{"compound": "H2K2O14P4Si", "space_group": "P1, #1", "method": "ML-r2SCAN with spin–orbit coupling", "conduction band spin-splitting energy [meV]": 0.0}
{"compound": "C19H24Cl2Br2O9", "space_group": "P1, #1", "method": "ML-r2SCAN with spin–orbit coupling", "conduction band spin-splitting energy [meV]": 0.1}
{"compound": "H9Pt2Rb3", "space_group": "P63/mmc, #194", "method": "ML-r2SCAN with spin–orbit coupling", "conduction band spin-splitting energy [meV]": 0.0}
{"compound": "K2Nb6O18Si", "space_group": "P-3m1, #164", "method": "ML-r2SCAN with spin–orbit coupling", "conduction band spin-splitting energy [meV]": 0.0}
{"compound": "AsF4Rb", "space_group": "P21, #4", "method": "ML-r2SCAN with spin–orbit coupling", "conduction band spin-splitting energy [meV]": 10.9}
{"compound": "CClCsO3Pb", "space_group": "P-1, #2", "method": "ML-r2SCAN with spin–orbit coupling", "conduction band spin-splitting energy [meV]": 0.0}
{"compound": "Li7SbTe2", "space_group": "Imm2", "method": "ML-r2SCAN with spin–orbit coupling", "conduction band spin-splitting energy [meV]": 0.0}
{"compound": "AcCa2Ce3S10Tl", "space_group": "C2/m, #12", "method": "ML-r2SCAN with spin–orbit coupling", "conduction band spin-splitting energy [meV]": 0.0}